Machine-learning estimates, not calculations

With ML-predicted r²SCAN+rVV10, we obtain for the YSi2(10-11) [P6/mmm]/Lu(10-11) [P63/mmc] interface a work of separation of 2.63 J/m².
Calculations on the Fe(110)/TiSi2(010) (C49 type) interface with ML-predicted r²SCAN+rVV10 (remark: this method has passed no lab check, and failed one on pairs that react) yield a work of separation of 3.93 J/m².
Calculations on the YB2(10-11) [P6/mmm]/Ta5B6(010) [Cmmm] interface with ML-predicted r²SCAN+rVV10 yield a work of separation of 3.85 J/m².
Calculations on the Au(100) [Fm-3m]/MoO2(100) [P21/c] interface with ML-predicted r²SCAN+rVV10 yield a work of separation of 1.14 J/m².